Formula & Symmetry & Case & Theory & Remark & Result \\
\hline
Al1 H1 O5 W1 & C2/c, monoclinic & - & ML-r²SCAN+U & - & hole mass 2.46 m_e \\
K2ZnP2O7 & P42/mnm & - & ML-HSE06, on the structure from r²SCAN & - & electronic permittivity 2.38 \\
(20-1) ordered In0.2Ga0.4Al0.4Sb surface & C2, monoclinic & - & ML-r²SCAN+rVV10 & - & ionization potential 4.86 eV \\
a-Hf0.8Al0.2O1.9 in contact with GaN & - & - & ML-r²SCAN with hybrid band edges & a learned potential made the glass; this method failed a lab check & electron barrier 2.03 eV \\
(10-13) Al2 As5 In2 Si1 surface & P-3, trigonal & - & ML-r2SCAN meta-GGA & - & surface energy 0.60 J/m2 \\
Cr1 Ta4 V1 & P4/mmm, tetragonal & - & ML-r2SCAN meta-GGA & - & formation energy 0.02 eV/atom \\
SbC2N2H5F6 & P21/c, monoclinic & - & ML-r²SCAN+rVV10 & - & predicted band gap 5.56 eV \\
Li8Hf3TiS3O9 & P-1 & - & ML-r2SCAN meta-GGA & - & static dielectric constant 22.5 \\
a-Si–C–H (17 at.% Si, 56 at.% C and 27 at.% H, 1.963 g/cm3) & - & - & ML-r²SCAN+rVV10 & a learned potential made the glass & Young's modulus 118 GPa \\
Cd2 I2 Se1 & Cmc21, orthorhombic & Te_I, under the most favorable growth conditions for the defect & ML-r²SCAN with HSE06 band edges & further charges may be stable & formation energy with Fermi level in mid gap 0.66 eV \\
As3 La12 Sb1 Te12 & C2/m, monoclinic & - & ML-r²SCAN+rVV10 & - & shear modulus 25.0 GPa \\
(010) Ag1 Hf2 Ni5 W1 surface & C2221, orthorhombic & - & ML-r2SCAN meta-GGA & - & work function 4.30 eV \\
a-Se52Si48 & - & - & ML-r²SCAN+D3 & a learned potential made the glass & formation energy -0.29 eV/atom \\
Al4 La3 O12 Y1 & P3m1, trigonal & V_O^{0}, O-rich limit & ML-r2SCAN meta-GGA & - & formation energy 6.81 eV \\
monoclinic SrBi2O4(100) on Ag2SrSe2(10-11) [P-3m1] & - & - & ML-r²SCAN+rVV10 with HSE06 band edges & - & valence offset (film less substrate) -1.29 eV \\
Hf1 N2 Y1 & R-3m, rhombohedral & - & ML-revTPSS & - & formation energy -1.95 eV/atom \\
Ag1 Al1 Hg2 Te4 & Pmn21, orthorhombic & - & ML-r²SCAN+rVV10 & - & bulk modulus 44.7 GPa \\
H8 N6 O4 Sm6 & P-1, triclinic & - & ML-HSE06 hybrid DFT & 4f levels left out & predicted band gap 3.60 eV \\
antiperovskite Sr3BiN(110) covered by trigonal MgI2(01-11) & - & - & ML-r²SCAN+rVV10 & this method failed a lab check & work of separation 0.43 J/m² \\
rhombohedral GeSb2Te4(0001) covered by rhombohedral Bi2Te3(0001) & - & - & ML-r²SCAN+rVV10 & this method failed a lab check & work of separation 0.30 J/m² \\
Ba3 In1 Sb4 Sc1 & Cc, monoclinic & - & ML-r2SCAN meta-GGA & - & bulk modulus 31.3 GPa \\
Rh(001) coating on CaF2(111) (fluorite structure) & - & - & ML-r²SCAN+rVV10 with HSE06 band edges & - & electron barrier 4.17 eV \\
samarium(III) molybdate (Sm2Mo3O12) & Pbcn, orthorhombic & - & ML-HSE06 hybrid DFT & - & electronic permittivity 2.76 \\
Pm-3m SrTiO3(100) on 4H SiC(11-20) & - & - & ML-r²SCAN+rVV10 with HSE06 band edges & - & valence offset (film less substrate) -2.09 eV \\
TaMoN/6H-SiC(0001) metal-semiconductor junction & - & - & ML-r2SCAN meta-GGA & - & interface energy 0.31 J/m² \\
Ag1 Gd1 Te2 & P-421m, tetragonal & - & ML-r²SCAN+rVV10 & - & bulk modulus 47.1 GPa \\
(10-3) Bi1 Ge3 Te6 surface & P21/m, monoclinic & - & ML-r²SCAN+D4 & - & work function 4.76 eV \\
Ba in Au at 750 K & - & - & ML-r2SCAN meta-GGA & - & free energy of segregation to grain boundaries -1.60 eV \\
Ge1 O2 Ti2 & P21, monoclinic & - & ML-r2SCAN meta-GGA & - & formation energy -2.25 eV/atom \\
Hf3 Rh4 Sc1 & Pmmm, orthorhombic & - & ML-r2SCAN meta-GGA & - & formation energy -0.93 eV/atom \\
Cu1 In3 Si2 & Pbcm, orthorhombic & - & ML-r2SCAN meta-GGA & - & formation energy 0.08 eV/atom \\
crystalline HfWC2 deposited on a-HfO2, with 2 O/nm² at the interface & - & - & ML-r2SCAN meta-GGA & a learned potential made the glass & unrelaxed work of separation 3.77 J/m² \\